- SrV2TeO8 [C2/m], (1 1 -1) surface plane: ML-r²SCAN surface energy 0.3 J/m²
- AgZn2ReSb4 [I-42m], (0 0 1) surface plane: ML-r²SCAN surface energy 0.5 J/m²
- RbMnZrF7 [C2/m], (2 0 -1) surface plane: ML-r2SCAN+U surface energy 0.4 J/m²
- NdY5Hf5N10 [C2/m], (31-1) surface: ML-GGA-PBEsol surface energy 1.4 J/m²
- RbLaMoO5 [Pnma], (2 0 1) surface plane: ML-r²SCAN surface energy 0.4 J/m²
- ScV3B2 [P6/mmm], (10-10) surface: ML-r²SCAN surface energy 2.5 J/m²
- Y3GaS2 [Immm], (0 0 1) surface plane: ML-r²SCAN surface energy 0.9 J/m²
- Tb5Si2Te3 [Cmmm], (0 0 1) surface plane: ML-r²SCAN surface energy 0.6 J/m²
- AlZn6Si2 [P-3m1], (20-21) surface plane: ML-r2SCAN+rVV10 surface energy 0.8 J/m²
- CoO [C2/m], (111) surface: ML-r2SCAN+U surface energy 1.1 J/m²
- La5Hf5H5C4N6 [P6_3mc], (10-10) surface plane: ML-GGA-PBEsol surface energy 1.4 J/m²
- Sc3Sn [P6_3/mmc], (10-13) surface plane: ML-r²SCAN surface energy 1.2 J/m²